Approximate values from a learned model (not simulated directly)

ML-r²SCAN+rVV10 run on Rb3BaCl5 (I4/mcm) finished: predicted bandgap = 5.34 eV
ML-PBEsol run on Ca5Y9Al2Ag3Sn5 (Immm) finished: predicted bandgap = 0.00 eV
ML-r2SCAN run on MoCo8 (R-3) finished: predicted bandgap = 0.00 eV
ML-r2SCAN run on Gd4AlTe2O12 (P-1) finished: predicted bandgap = 0.74 eV
ML-r²SCAN+rVV10 run on Sr6VTe2 (P-62m) finished: predicted bandgap = 0.00 eV
ML-r²SCAN+rVV10 run on Gd2FI2 (P-3m1) finished: predicted bandgap = 0.23 eV
ML-r²SCAN+rVV10 run on KBaSbS4 (P21/m) finished: predicted bandgap = 2.30 eV
ML-r²SCAN+rVV10 run on C44H24N4 (P-1) finished: predicted bandgap = 1.07 eV